NaNbTePN3 [C2/c] was studied in ML-HSE06 hybrid DFT, where its ε∞ equals 7.1.

Within ML-r2SCAN meta-GGA, the YPd₃/c-BN (110) metal-semiconductor junction is found to have an interfacial energy γ of 3.4 J m⁻².

AgNb₂Te₄ (210) [Pm, no. 6] was studied in ML-r2SCAN+rVV10, where its specific surface energy equals 0.6 J m⁻².

Within ML-r2SCAN+rVV10 with HSE06 band edges, LuTaO₄ (010) with a ZrH₂ (101) overlayer (remark: this method failed a lab check) is found to have a Schottky barrier height for electrons of 0.8 eV.